## SnB2TeS3 (space group Pc)
ML-r²SCAN with spin–orbit coupling results
spin-splitting coefficient α for conduction electrons: 0.3336 eV Å